Values estimated by a neural network for possibly hypothetical materials (not calculations)

AlBi2AsS4N2 [I4/mmm] by ML-r2SCAN meta-GGA → optical dielectric constant calculated with r2SCAN 11.0
Si4SnGe3As8 [P4/ncc] by ML-r2SCAN meta-GGA → high-frequency dielectric constant ε∞ 12.0
PbSr4Cu2O8 [I4/mmm] by ML-r2SCAN meta-GGA → high-frequency dielectric constant ε∞ 5.34
GeAs4O7 [P-3m1] by ML-r2SCAN meta-GGA → optical dielectric constant calculated with r2SCAN 4.01
spinel HgCr2S4 by ML-HSE06 hybrid DFT → high-frequency dielectric constant ε∞ 8.5
Zr3N4 [I-43d] by ML-HSE06 hybrid DFT → high-frequency dielectric constant ε∞ 10.2
KTiON [Pbca] by ML-r2SCAN meta-GGA → optical dielectric constant calculated with r2SCAN 4.37
CsCoScF6 [C2/m] by ML-HSE06 hybrid DFT → high-frequency dielectric constant ε∞ 2.15
FePtTaO6 [P-31c] by ML-r2SCAN+U and HSE06 → high-frequency dielectric constant ε∞ 6.36
V2ZnTe2O10 [Cm] by ML-r2SCAN meta-GGA → high-frequency dielectric constant ε∞ 5.19
Ba2Pb2As2O [R-3m] by ML-HSE06 hybrid DFT → high-frequency dielectric constant ε∞ 11.1
LaTaO4 [C2/c] by ML-r2SCAN meta-GGA → high-frequency dielectric constant ε∞ 4.33
PbPaCl6 [C2/m] by ML-r2SCAN meta-GGA → optical dielectric constant calculated with r2SCAN 3.54
Cs5GeP3 [C2/m] by ML-r2SCAN meta-GGA → optical dielectric constant calculated with r2SCAN 5.80
YO3 [Aea2] by ML-r2SCAN meta-GGA → optical dielectric constant calculated with r2SCAN 3.55
RbKPt [Pnma] by ML-r2SCAN meta-GGA → optical dielectric constant calculated with r2SCAN 5.63
La2Mg3N4 [C2/c] by ML-r2SCAN meta-GGA → high-frequency dielectric constant ε∞ 6.75
AgAs15 [P-1] by ML-HSE06, on the structure from r2SCAN+rVV10 → electronic contribution to the relative permittivity at the HSE06 level 12.1
La2Zr2O7 [Fd-3m] by ML-HSE06 hybrid DFT → high-frequency dielectric constant ε∞ 4.14
LaAlGe5Se4S6 [R3] by ML-r2SCAN meta-GGA → optical dielectric constant calculated with r2SCAN 6.67
PdSnS3 [Pbam] by ML-r2SCAN and r2SCAN+rVV10 → high-frequency dielectric constant ε∞ 7.61
Cu(C4H4N2)(SCN) [P21] by ML-r2SCAN and r2SCAN+rVV10 → high-frequency dielectric constant ε∞ 3.92
RbSrGa2H8 [P21] by ML-r2SCAN meta-GGA → high-frequency dielectric constant ε∞ 3.14
SrMnTeO6 [P312] by ML-HSE06, on the structure from r2SCAN → high-frequency dielectric constant ε∞ 3.78
NdYSc2O6 [Pmc21] by ML-r2SCAN meta-GGA → high-frequency dielectric constant ε∞ 4.43
Cs10Sc7PaGe7Se29 [P21/m] by ML-HSE06 hybrid DFT → high-frequency dielectric constant ε∞ 5.47
Ba4MoO6 [C2/c] by ML-HSE06 hybrid DFT → high-frequency dielectric constant ε∞ 4.30
CaSO4 [I-4] by ML-r2SCAN meta-GGA → optical dielectric constant calculated with r2SCAN 2.16
YNbO4 [C2/c] by ML-r2SCAN meta-GGA → high-frequency dielectric constant ε∞ 4.52
AuPSe2S2 [Cm] by ML-r2SCAN meta-GGA → optical dielectric constant calculated with r2SCAN 7.12
Cu4FeGe2Te7 [C2] by ML-HSE06 hybrid DFT → high-frequency dielectric constant ε∞ 13.6
MgCdZn2S4 [I-42m] by ML-r2SCAN meta-GGA → high-frequency dielectric constant ε∞ 4.99